Neural-network predictions for real and hypothetical materials (not calculations)

At the ML-r2SCAN meta-GGA level, the (02-21) surface of Na2Hf(BO3)2 (R-3) shows an ionization potential of 5.7 eV.

At the ML-r2SCAN meta-GGA level, a (0001)-oriented surface of trigonal CaTiTeO6 (P-31c) shows an ionization potential of 5.8 eV.

At the ML-r2SCAN+rVV10 level, the (010) surface of HgInAlTe4 (P-1) shows an ionization potential of 5.4 eV.

At the ML-r2SCAN+rVV10 level, a (10-10)-oriented surface of trigonal Sr2RaH6 (P-3m1) shows an ionization potential of 3.7 eV.

At the ML-r2SCAN meta-GGA level, a (101)-oriented surface of orthorhombic Y2TiSnO7 (Imma) shows an ionization potential of 6.3 eV.

At the ML-r2SCAN meta-GGA level, the (11-20) surface of Mg3N2 (R-3) shows an ionization potential of 3.6 eV.

At the ML-r2SCAN+rVV10 level, a (001)-oriented surface of tetragonal LaOCl (P4/nmm) shows an ionization potential of 7.5 eV.

According to ML-r2SCAN+rVV10, the (211) surface of NbO2F (Im-3) has an ionization potential of 8.6 eV.

At the ML-r2SCAN meta-GGA level, a (110)-oriented surface of tetragonal AgBiW2O8 (I-4) shows an ionization potential of 6.8 eV.

According to ML-r2SCAN+rVV10, a (103)-oriented surface of tetragonal CsCd2AsTe (P4/mmm) has an ionization potential of 4.1 eV.

At the ML-r2SCAN+rVV10 level, a (001)-oriented surface of monoclinic KGaGeS4 (P2_1) shows an ionization potential of 5.1 eV.

According to ML-r2SCAN meta-GGA, the (110) surface of FeGaTiO5 (Cmc21) has an ionization potential of 6.4 eV.

At the ML-r2SCAN meta-GGA level, the (121) surface of Hf2TiN4 (Pnma) shows an ionization potential of 5.2 eV.

At the ML-r2SCAN+U level, a (111)-oriented surface of orthorhombic DySO3 (Pnnm) (remark: 4f levels left out) shows an ionization potential of 5.7 eV.

According to ML-r2SCAN+rVV10, a (20-21)-oriented surface of trigonal Ba2Mg3Cd4Br18 (P-3) has an ionization potential of 7.1 eV.

At the ML-r2SCAN meta-GGA level, the (001) surface of CaSi4O9 (C2) shows an ionization potential of 6.6 eV.

According to ML-r2SCAN+U, the (100) surface of CaTi2O5 (Cmcm) has an ionization potential of 6.1 eV.

At the ML-r2SCAN+rVV10 level, a (0001)-oriented surface of rhombohedral PuZnPO (R-3m) shows an ionization potential of 3.7 eV.

At the ML-r2SCAN meta-GGA level, a (20-1)-oriented surface of monoclinic Rb2WO4 (C2/m) shows an ionization potential of 5.4 eV.

At the ML-r2SCAN+U level, a (111)-oriented surface of monoclinic ZrTiO4 (P2/c) shows an ionization potential of 7.4 eV.

According to ML-r2SCAN meta-GGA, a (100)-oriented surface of orthorhombic La2HfO5 (Pnma) has an ionization potential of 5.4 eV.

According to ML-DFT (PBEsol), a (310)-oriented surface of orthorhombic Tc2GeO5 (Cmc2_1) has an ionization potential of 5.2 eV.

At the ML-r2SCAN+rVV10 level, a (10-1)-oriented surface of monoclinic Mg2(TiH2O2N)(BO3) (C2) shows an ionization potential of 6.0 eV.

At the ML-r2SCAN meta-GGA level, a (001)-oriented surface of monoclinic Cs4NaSiBiAs2 (P2_1/m) shows an ionization potential of 1.7 eV.

At the ML-r2SCAN+rVV10 level, a (11-1)-oriented surface of monoclinic Mg5TeS4 (P2_1) shows an ionization potential of 6.3 eV.

According to ML-r2SCAN+rVV10, the (100) surface of MgTe (Fm-3m) has an ionization potential of 5.1 eV.

According to ML-r2SCAN meta-GGA, a (11-20)-oriented surface of rhombohedral Bi3ScSe6 (R-3) has an ionization potential of 5.4 eV.

According to ML-r2SCAN meta-GGA, a (11-1)-oriented surface of monoclinic Ba2FeF7 (C2/c) has an ionization potential of 6.9 eV.

According to ML-r2SCAN meta-GGA, a (11-1)-oriented surface of monoclinic NaAg(NO3)2 (C2/c) has an ionization potential of 6.4 eV.

At the ML-r2SCAN meta-GGA level, the (010) surface of Na4Ca3C2N6 (C2/m) shows an ionization potential of 2.7 eV.

According to ML-r2SCAN+rVV10, the (100) surface of GeAs2S4 (P42/m) has an ionization potential of 5.9 eV.

According to ML-r2SCAN+rVV10, a (010)-oriented surface of monoclinic Mo2Re3O2N8H5 (Cm) has an ionization potential of 4.5 eV.